an ML model of the study of adsorption in HSE06 (starting from r2SCAN's structures) predicts that the (010) surface plane of ScSi2 (No. 63) has a HSE06 adsorption energy of O of -1.04 eV.